Machine-learning estimates for possibly hypothetical materials (not simulated directly):

1. MgNb electrode on a-Al<sub>2</sub>O<sub>3</sub>: ML-r²SCAN (remark: a learned potential made the glass; this method failed a lab check) effective work function (EWF) 3.42 eV
2. largely disordered Tl<sub>3</sub>Ni electrode on a-HfO<sub>2</sub>: ML-r²SCAN (remark: a learned potential made the glass; this method failed a lab check) effective work function (EWF) 3.91 eV
3. crystalline Tc<sub>3</sub>Sb electrode on a-ZrO<sub>2</sub>: ML-r²SCAN (remark: a learned potential made the glass; this method failed a lab check) effective work function (EWF) 4.28 eV
4. crystalline Cr3Hf on amorphous HfO2: ML-r²SCAN (remark: a learned potential made the glass; this method failed a lab check) effective work function (EWF) 3.67 eV
5. largely disordered CaLu on amorphous Al2O3: ML-r²SCAN (remark: a learned potential made the glass; this method failed a lab check) effective work function (EWF) 3.18 eV
6. Mo<sub>3</sub>Pt electrode on a-SiO<sub>2</sub>: ML-r²SCAN (remark: a learned potential made the glass; this method failed a lab check) effective work function (EWF) 4.27 eV
7. crystalline PdRu electrode on a-HfO<sub>2</sub>, with 4.5 interfacial O atoms per nm²: ML-r²SCAN (remark: a learned potential made the glass; this method failed a lab check) effective work function (EWF) 5.51 eV
8. LaMg electrode on a-Al<sub>2</sub>O<sub>3</sub>: ML-r²SCAN (remark: a learned potential made the glass; this method failed a lab check) effective work function (EWF) 3.38 eV
9. crystalline TiVC<sub>2</sub> electrode on a-ZrO<sub>2</sub>, with 4.5 interfacial O atoms per nm²: ML-r²SCAN (remark: a learned potential made the glass; this method failed a lab check) effective work function (EWF) 3.68 eV
10. crystalline Mo<sub>3</sub>Ru electrode on a-ZrO<sub>2</sub>, with 7 interfacial O atoms per nm²: ML-r²SCAN (remark: a learned potential made the glass; this method failed a lab check) effective work function (EWF) 4.55 eV
11. crystalline TiBiPd<sub>2</sub> electrode on a-HfO<sub>2</sub>, with 4.5 interfacial O atoms per nm²: ML-r²SCAN (remark: a learned potential made the glass; this method failed a lab check) effective work function (EWF) 4.56 eV
12. W<sub>3</sub>Ag electrode on a-ZrO<sub>2</sub>: ML-r²SCAN (remark: a learned potential made the glass; this method failed a lab check) effective work function (EWF) 4.01 eV
13. crystalline Nb<sub>3</sub>Mo electrode on a-ZrO<sub>2</sub>, with 4.5 interfacial O atoms per nm²: ML-r²SCAN (remark: a learned potential made the glass; this method failed a lab check) effective work function (EWF) 3.86 eV
14. Ir<sub>3</sub>Ni electrode on a-HfSiO<sub>4</sub>: ML-r²SCAN (remark: a learned potential made the glass; this method failed a lab check) effective work function (EWF) 5.01 eV
15. Cd<sub>3</sub>Cr electrode on a-ZrO<sub>2</sub>: ML-r²SCAN (remark: a learned potential made the glass; this method failed a lab check) effective work function (EWF) 3.87 eV
16. MnPt on amorphous Al2O3 with 7 O/nm² between them: ML-r²SCAN (remark: a learned potential made the glass; this method failed a lab check) effective work function (EWF) 5.91 eV